These calculated values have been blurred a little, so none is exact

{"formula": "HfO2", "sg": "Pca21", "case": "vacancy of Hf next to a vacancy of O", "xc": "approximate HSE06", "remark": "the host may rearrange around v_Hf–v_O(+1); the host may rearrange around v_Hf–v_O(0)", "transition level above valence band (+1/0) [eV]": 1.67}
{"formula": "SiGe, ordered as zinc blende (the real alloy is random)", "case": "B occupying one Ge site directly beside a vacancy on the Si sublattice", "xc": "approximate HSE06", "reaction energy gain for B_Ge(-1) + v_Si(+1) → B_Ge–v_Si(0) [eV]": 0.73}
{"formula": "bixbyite In2O3", "case": "first-neighbour pair formed by a single Hf atom replacing In and one N atom in place of a host O atom", "xc": "approximate HSE06", "remark": "Hf_In–N_O(+3) has rearranged away from the named sites", "CBM-referenced depth of ε(+3/+2) [eV]": 1.77}
{"formula": "hexagonal La2O3", "case": "N on O's site next to a vacancy of O", "xc": "approximate HSE06", "remark": "a level of N_O–v_O may be missing", "stabilization energy of the pair in N_O(-1) + v_O(+1) → N_O–v_O(0) [eV]": 0.38}
{"formula": "germanium", "case": "vacancy left by a missing Ge atom in the first coordination shell of a single F interstitial", "xc": "approximate HSE06", "0/-1 thermodynamic level (from VBM) [eV]": 0.18}
{"formula": "m-ZrO2", "case": "substitutional Mg on the Zr site paired with a single Al atom replacing Zr at nearest-neighbour distance", "xc": "approximate HSE06", "remark": "the host may rearrange around Al_Zr–Mg_Zr(-1)", "binding energy (positive if they attract) (Al_Zr(-1) + Mg_Zr(0) → Al_Zr–Mg_Zr(-1)) [eV]": 1.06}
{"formula": "alpha-Al2O3", "case": "La_Al-Si_Al complex", "xc": "approximate HSE06", "remark": "some electrons of La_Al–Si_Al(-3) may be the host's own; some electrons of Si_Al(-3) may be the host's own", "energy lowering upon pairing, La_Al(0) + Si_Al(-3) → La_Al–Si_Al(-3) [eV]": 0.87}
{"formula": "molybdenite (MoS2)", "sg": "P63/mmc", "case": "vacant S site and Ti occupying one Mo site on neighbouring sites", "xc": "approximate HSE06", "ε(-1/-2) − E_V [eV]": 0.77}
{"formula": "4H-SiC", "sg": "P63mc", "case": "one Ge atom in place of a host Si atom immediately neighbouring Mg occupying one Si site", "xc": "approximate HSE06", "Fermi-level-dependent binding energy at the conduction band's bottom [eV]": -0.33}
{"formula": "rutile SnO2", "case": "Sb interstitial in the +5 charge state", "xc": "approximate r2SCAN", "remark": "In r2SCAN a form with the displaced host atom further from the guest, or the host further rearranged, lies up to 0.4 eV below the lowest compact form", "long-range migration barrier (along [0 0 1]) [eV]": 1.74}
{"formula": "bixbyite Y2O3", "case": "single Hf atom replacing Y as a nearest neighbour of substitutional Hf on the Y site", "xc": "approximate HSE06", "binding energy with pair and constituents neutral [eV]": 0.69}
{"formula": "α-quartz SiO2", "case": "B-on-Si substitution and K at an interstitial site side by side", "xc": "approximate HSE06", "remark": "the host may rearrange around B_Si–K_i(-2); some electrons of B_Si–K_i(-2) may be the host's own; the host may rearrange around K_i(-1)", "binding energy of the -2 complex [eV]": -0.78}
{"formula": "zinc-blende GaP", "case": "nearest-neighbor pair of a vacant phosphorus site and a vacancy on the gallium site", "xc": "approximate HSE06", "thermodynamic charge transition level (+2/+1) from the valence band [eV]": 0.13}
{"formula": "HfZrO4", "sg": "Pc", "case": "W on Hf's site, an ordered alloy", "xc": "approximate HSE06", "ε(+2/+1) referenced to the valence band edge [eV]": 3.14}
{"formula": "silicon", "case": "Cr interstitial directly beside the C_Si substitutional defect", "xc": "approximate HSE06", "neutral binding energy [eV]": 0.77}
{"formula": "wurtzite GaN", "case": "C_N-P_N complex", "xc": "approximate HSE06", "binding energy with pair and constituents neutral [eV]": 0.61}
{"formula": "crystalline InGaZnO4, with Ga and Zn ordered in rows", "case": "F in interstitial configuration with charge -1", "xc": "approximate HSE06", "energy barrier for diffusion (excluding formation) (along [0 1 0]) [eV]": 0.71}
{"formula": "β-Si3N4", "case": "substitutional B on the Si site and a single C atom replacing N on neighbouring sites", "xc": "approximate HSE06", "E_B (neutral) [eV]": 1.22}
{"formula": "β-Ga2O3", "case": "C_O-Li_i complex", "xc": "approximate HSE06", "remark": "the host may rearrange around C_O–Li_i(+3)", "ε(+3/+1) measured down from the conduction band edge [eV]": 1.66}
{"formula": "fluorite CaF2", "case": "O_F-H_i complex", "xc": "approximate HSE06", "remark": "the host may rearrange around O_F(+1)", "defect-pair binding energy for O_F(+1) + H_i(+1) → O_F–H_i(+2) [eV]": 0.21}
{"formula": "rhombohedral LaAlO3", "case": "vacancy on the La site", "xc": "approximate HSE06", "ε(0/-1) − E_V [eV]": 0.95}
{"formula": "fcc Au", "case": "vacancy-assisted Mo on Au sites (with V_Au)", "xc": "approximate r2SCAN", "diffusion barrier (in all three dimensions) [eV]": 1.32}
{"formula": "2H-WSe2", "sg": "P63/mmc", "case": "Ta_W substitutional defect and interstitial H side by side", "xc": "approximate HSE06", "binding energy (positive if they attract) (Ta_W(-1) + H_i(+1) → Ta_W–H_i(0)) [eV]": 0.38}
{"formula": "ZnSe", "sg": "F-43m", "case": "vacancy-mediated In_Zn (V_Zn partner) [-1], zinc-blende", "xc": "approximate r2SCAN", "migration barrier (in all three dimensions) [eV]": 0.61}